Machine-learning estimates, not calculations

{"formula": "bixbyite In2O3", "case": "Mn–vacancy pair moving on the In sublattice, +1 charge state", "xc": "surrogate r²SCAN", "migration barrier [eV]": 2.85}
{"formula": "BN", "sg": "F-43m", "case": "interstitial C next to interstitial Cu", "xc": "estimated HSE", "remark": "shallow levels aren't counted", "(0/+1) level relative to the valence band maximum [eV]": 3}
{"formula": "HfZrO4", "sg": "Pc", "case": "Li on Hf's site next to interstitial H, an ordered alloy", "xc": "estimated HSE", "complex binding energy (isolated defects minus complex) for (Li_{Hf}-H_{i})^{••} formed from Li_{Hf}^{•} + H_{i}^{•} [eV]": 0.63}
{"formula": "2H-MoS2", "case": "substitutional F impurity at the S site paired with a substitutional Re impurity at the Mo site", "xc": "estimated HSE", "complex binding energy (isolated defects minus complex) for (F_{S}-Re_{Mo})′ formed from F_{S}′ + Re_{Mo}^{×} [eV]": 0.37}
{"formula": "Ga1 N1", "case": "substitutional C impurity at the N site paired with a substitutional Y impurity at the Ga site", "xc": "ML-HSE", "remark": "shallow levels aren't counted", "(−1/0) level relative to the valence band maximum [eV]": 1.4}
{"formula": "alpha-quartz SiO2", "case": "O self-interstitial paired with vanadium in an interstitial position", "xc": "ML-estimated HSE", "remark": "shallow levels aren't counted", "(+1/+2) level relative to the valence band maximum [eV]": 0.86}
{"formula": "Hf1 O2", "sg": "Pca2_1", "case": "substitutional Cd impurity at the Hf site paired with Na in an interstitial position", "xc": "ML-estimated HSE", "remark": "shallow levels aren't counted", "(0/+1) level relative to the valence band maximum [eV]": 0.89}
{"formula": "3C-SiC", "case": "Lu–vacancy pair moving on the C sublattice, +3 charge state", "xc": "ML-r²SCAN", "migration barrier [eV]": 4.92}
{"formula": "Al1 N1", "case": "substitutional K impurity at the Al site paired with a substitutional Mg impurity at the Al site", "xc": "ML-estimated HSE", "remark": "shallow levels aren't counted", "(−3/−2) level relative to the valence band maximum [eV]": 2.75}
{"formula": "θ-Al2O3", "case": "diffusion of interstitial Ta, +2 charge state", "xc": "ML-predicted r²SCAN", "migration barrier [eV]": 1.42}
{"formula": "argutite (GeO2)", "case": "substitutional As impurity at the Ge site paired with a substitutional Y impurity at the Ge site", "xc": "estimated HSE", "complex binding energy (isolated defects minus complex) for EF at midgap [eV]": 0.64}
{"formula": "SiGe", "sg": "F-43m", "case": "Zr migration by the interstitial mechanism, ordered zinc-blende, charge +2", "xc": "ML-HSE", "migration barrier [eV]": 2}